Estimates, from a fitted model

# ML-estimated bandgap [eV]; ML-estimated compression modulus [GPa]; ML-estimated volume per atom [Å^3]; ML-estimated relative permittivity
P-42c CuAlH4 = 3.25, 27.7, 10.06, 8.0
P-1 BaZr(PO4)2 = 5.83, 58, 14.30, 11.2
SrGd2Sc4O10 = 5.57, 166, 12.64, 23.4
KBa2Ta3O10 = 3.67, 102, 14.77, 43.1
Na2NbSnSe4 = 1.38, 32.9, 25.2, 25.3
P-3m1 Sn0.995Ga0.005Se2 = 1.16, 32.5, 25.8, 17.5
Zn0.95Ga0.05P0.01Se0.99 = 2.57, 64, 22.7, 9.4
Rb2Te0.02Sn0.98Br3Cl3 = 3.00, 12.4, 31.7, 7.5
BaSrGe = 0.72, 28.7, 36.1, 26.9
R3m GeTe0.97S0.03 = 0.66, 36.1, 27.2, 98
CsZn4In5Se12 = 2.03, 30.7, 27.5, 10.2
CoPSe0.75S0.25 = 0.42, 144, 14.45, 20.9
Te2.67In2ZnSe1.33 = 1.50, 34.1, 30.8, 11.3
TmSb2S2I5 = 1.79, 18.8, 34.0, 22.6
Ba0.4Ca0.3Sr0.3Mo0.94Ti0.06O4 = 3.89, 66, 14.69, 10.4
CoMn2S4 = 0.89, 68, 16.92, 15.0
OPb2Se = 0.76, 49.5, 23.9, 130
HfSeO = 2.48, 129, 16.52, 17.5
Tl2CuVS4 = 1.42, 30.7, 23.7, 17.9
Sr3MgTa2S9 = 1.71, 64, 22.5, 31.0
R-3 Sm0.2Bi0.8I3 = 1.77, 12.4, 43.1, 9.0
RbScTe2 = 1.70, 31.4, 33.6, 13.0
TbCu3V4O12 = 0.38, 219, 9.84, 53
Bi4As10SrO22 = 3.14, 37.5, 15.70, 17.8
Ca2SbN2F = 2.55, 68, 16.63, 14.2
Sr0.5CaCd0.5Se2 = 2.82, 49.7, 26.4, 13.1
KGe2P3 = 1.47, 33.6, 24.1, 12.3
Eu0.96Sr0.04S = 1.72, 59, 26.7, 12.9
Sr0.97Eu0.03Sb4S7 = 1.44, 32.3, 24.8, 49.1
Ba2Li2SiSn2S9 = 3.05, 32.0, 24.8, 10.4
KSbH4 = 3.31, 9.8, 18.52, 8.0
CsCu2TeS6 = 1.82, 26.7, 24.4, 10.1